Learned estimates of DFT results for possibly hypothetical materials (not simulated directly)

1. hexagonal Al7Ca3Si5 in #187: ML-r²SCAN formation energy -0.22 eV per atom
2. TiNi2Ga on SiGe(001): ML-r²SCAN interface energy 0.56 J/m²
3. ZnTe0.8125Se0.1875/In0.375Al0.5625Ga0.0625As0.9375P0.0625 interface, strained to InAs (001): ML-HSE06 with spin–orbit coupling (remark: this method failed a lab check) electron barrier from the first layer into the second -0.58 eV
4. MnTiO3(01-12) (R-3)/CaGe2O5(10-1) (P-1) junction: ML-r2SCAN+rVV10 with HSE06 band edges valence offset (film less substrate) 1.56 eV
5. tetragonal Al2CuSbTe2 in #119: ML-r²SCAN mean linear thermal expansion at 300 K 7.0 ppm/K
6. tetragonal Mn3U6Ca4Rb4O29 in #82: ML-r2SCAN+U and HSE06 static dielectric constant 17.4
7. monoclinic PdCu2F8(001) surface in #12: ML-r2SCAN+U+rVV10 ionization energy 8.99 eV
8. orthorhombic TaBa2N3 in #64, molybdenum on the tantalum site (Mo_Ta): ML-HSE (remark: further charges may be stable) transition level above valence band (+1/0) 2.37 eV
9. monoclinic C14H16Co2F6N6O8S2 in #12: ML-r2SCAN+rVV10 electron effective mass 11.8 electron masses
10. P6/mmm VB2(10-12) on Pnma SrSnO3(001): ML-r2SCAN+rVV10 (remark: this method failed a lab check) work of separation 3.01 J/m²
11. tetragonal Be3Hg2TeS4 in #119, beryllium diffusing interstitially, ion charge: 2, path: the easiest: ML-r2SCAN+rVV10 on a learned potential's paths migration barrier 0.72 eV
12. orthorhombic CrAl4Y2N7(320) surface in #41: ML-r²SCAN ionization energy 3.57 eV